Estimated by a model fitted to DFT

CuCrO2(1-102) on a ZnIn2Se4(100) substrate / ML-r²SCAN+rVV10 / interfacial work of separation 0.48 J/m^2